Machine-learning estimates, not calculations

Within ML-HSE06, vanadium incorporated on the Si sublattice adjacent to Be incorporated on the Si sublattice in 4H-SiC [P6₃mc] is found to have a binding energy (energy cost of separating the pair) for neutral defects of 1.45 eV.

Within estimated HSE06, Ti on Hf's site next to interstitial Co in HfO2 [Pca21] is found to have a binding energy (energy cost of separating the pair) for Ti_Hf⁻¹ + Coᵢ⁰ -> (Ti_Hf-Coᵢ)⁻¹ of 0.54 eV.

Se migration by the vacancy mechanism in Al2O3 [R-3c] (corundum, on O's site, paired with a vacancy of O, charge +2) was studied in ML-r²SCAN, where its migration barrier equals 3.27 eV.